None of the values below was calculated or measured; each is a machine-learned estimate of what the named method would yield. Some random noise has been added.

System: a single Mn interstitial and interstitial Pd in adjacent positions in the TiO2 (I41/amd) lattice; functional: surrogate HSE06; binding energy (drop in energy from two distant neutral defects to one neutral pair): about 0.56 eV.
Surrogate HSE06 predicts the binding energy (neutral pair relative to its separate neutral parts, positive if bound) for a complex of the Te-on-O substitution and Al occupying one Zn site at nearest-neighbour separation in wurtzite ZnO to be -0.67 eV.
Turning to the nearest-neighbour pair of the Pd interstitial and the Ti-on-B substitution in BN (F-43m), the surrogate HSE06 neutral-pair binding energy amounts to about 1.8 eV.
For the neutral-pair binding energy (positive when the pair is more stable than its separate neutral parts) for substitutional W on the Ti site directly beside a single Au interstitial in TiO2 (P42/mnm), the surrogate HSE06 value is -0.21 eV.
For a complex of the Sb_S substitutional defect and one Cu atom adsorbed on the sheet at nearest-neighbour separation in monolayer WS2, surrogate HSE06 gives the pair binding energy (energy of the isolated neutral defects minus that of the neutral pair) as 1.7 eV.
The surrogate HSE06 prediction for the neutral binding energy (referenced to the two isolated neutral defects, positive if pairing is favoured) of the nearest-neighbour pair of substitutional C on the O site and an extra Ti atom between lattice sites in α-Al2O3 is about 7.33 eV.
Our surrogate HSE06 estimate of the binding energy for a defect pair in CaF2 (Fm-3m) with F at an interstitial site next to substitutional Ga on the Ca site (remark: all defects neutral) is about 6.9 eV.
For the pair binding energy of the Cu_Si substitutional defect and a single O vacancy side by side in α-quartz SiO2 (remark: all defects neutral), surrogate HSE06 yields 5.2 eV.
The surrogate HSE06 value of the complex binding energy (sum of the two neutral formation energies minus that of the neutral pair) for the first-neighbour pair formed by a single In atom replacing B and one Si atom in place of a host B atom in cubic BN is 0.4 eV.
Method: surrogate HSE06; property: neutral complex binding energy; structure: a pair of adjacent defects in orthorhombic Si2N2O comprising a single Ni atom replacing Si and a vacancy on the O sublattice; value: 3.69 eV.
In the surrogate HSE06 description of Sc2O3 (Ia-3) containing one Li atom in place of a host Sc atom and interstitial Nb as nearest neighbours, the complex binding energy (sum of the two neutral formation energies minus that of the neutral pair) is about 8.07 eV.
For the nearest-neighbour pair of the C-on-Al substitution and Ti substituting for Al in α-Al2O3, the neutral binding energy (referenced to the two isolated neutral defects, positive if pairing is favoured) at the surrogate HSE06 level of theory is 0.3 eV.
Evaluating the pair stabilization energy (energy saved by combining two neutral defects into a neutral complex) for the 1NN complex of an interstitial H atom with a single Mo interstitial in zinc-blende CdTe with surrogate HSE06 gives about 2.3 eV.
Density functional theory with surrogate HSE06 puts the complex binding energy (sum of the two neutral formation energies minus that of the neutral pair) for the nearest-neighbour pair of an extra Zr atom on the monolayer and Au at a site normally held by W in monolayer WS2 at 6.31 eV.
Within surrogate HSE06, the neutral binding energy (referenced to the two isolated neutral defects, positive if pairing is favoured) for hafnon, HfSiO4 with a vacant Si site sitting right next to As occupying one Hf site comes to 4.06 eV.
We consider substitutional Zn on the Ge site directly beside O at an interstitial site in rutile GeO2, for which the surrogate HSE06 binding energy (separated minus paired, all defects neutral) is 1.0 eV.
For Ba at a site normally held by Zn directly beside the Sn_Zn substitutional defect in ZnO (P63mc), the surrogate HSE06 pairing energy (isolated neutral defects minus neutral pair, positive if bound) is 0.5 eV.
In this work, the neutral-pair binding energy (positive when the pair is more stable than its separate neutral parts) for one Co atom in an interstitial position adjacent to interstitial F in CaF2 (Fm-3m) at the surrogate HSE06 level is 5.69 eV.
